{"compound": "TlPbGaF6", "space_group": "P312", "method": "ML-DFT-r2SCAN", "heat of formation [eV/atom]": -2.56}
{"compound": "K10RbNaI12", "space_group": "C2/m", "method": "ML-r²SCAN+rVV10", "remark": "without LO-TO splitting", "highest Γ-point phonon frequency [cm-1]": 140}
{"compound": "a-Al₂O₃ with a largely disordered HfNi overlayer", "method": "ML-DFT-r2SCAN", "remark": "a learned potential made the glass; this method failed a lab check", "effective work function of the metal on the dielectric [eV]": 3.65}
{"compound": "Bi(0001)–1L HfSe₂ interface", "method": "ML-r²SCAN+rVV10 with HSE06 band edges", "remark": "this method failed a lab check", "electron Schottky barrier [eV]": 0.19}
{"compound": "glassy Si₀.₇Mg₀.₃O₁.₁₅N₀.₃₆", "method": "ML-r²SCAN with HSE06's shift", "remark": "a learned potential made the glass; this method failed a lab check", "estimated Tauc gap [eV]": 5.53}
{"compound": "cubic tungsten", "space_group": "Pm-3n", "system": "dilute-limit Al incorporation", "method": "ML-DFT-r2SCAN", "dissolution energy from the elemental solute [eV]": 0.01}
{"compound": "tetragonal Bi₂Rh₃Sc₂", "space_group": "P4/mmm", "method": "ML-DFT-r2SCAN", "compression modulus [GPa]": 67}
{"compound": "ReB₂(10−10)/Cr(110) interface", "method": "ML-r²SCAN+rVV10", "remark": "this method failed a lab check", "work of separation [J m⁻²]": 5.07}